Values estimated by a neural network for possibly hypothetical materials:

At the ML-r2SCAN meta-GGA level, Pb3ZnO4 (R-3c) (at 300 K) shows a tunnelling percent of conductivity of 24.3.
According to ML-r2SCAN meta-GGA, Sr3V6Si4O26 (Cm) (at 300 K) has a tunnelling percent of conductivity of 37.4.
According to ML-r2SCAN meta-GGA, Y2Cr3O12 (C2/c) (at 300 K) has a tunnelling percent of conductivity of 42.1.
According to ML-r2SCAN+rVV10, BaSr2Bi2 (P-3m1) (at 300 K) has a tunnelling percent of conductivity of 3.8.
At the ML-r2SCAN+U level, CuFeAlO4 (P4122) (at 300 K) shows a tunnelling percent of conductivity of 7.7.
According to ML-r2SCAN meta-GGA, MgCd2P2 (P-3m1) (at 300 K) has a tunnelling percent of conductivity of 14.6.
According to ML-r2SCAN meta-GGA, Ca6B2SbAsO6 (P63/mmc) (at 300 K) has a tunnelling percent of conductivity of 13.3.
According to ML-r2SCAN+U+rVV10, Ti3PdO8 (R-3m) (at 300 K) has a tunnelling percent of conductivity of 8.7.
At the ML-r2SCAN meta-GGA level, SrBiO2I (Cmcm) (at 300 K) shows a tunnelling percent of conductivity of 4.0.
According to ML-r2SCAN meta-GGA, ScCl3 (Pnma) (at 300 K) has a tunnelling percent of conductivity of 11.2.
At the ML-r2SCAN meta-GGA level, Y(SnN2)F (P31c) (at 300 K) shows a tunnelling percent of conductivity of 1.6.
According to ML-r2SCAN meta-GGA, K2SiO3 (P2/m) (at 300 K) has a tunnelling percent of conductivity of 29.9.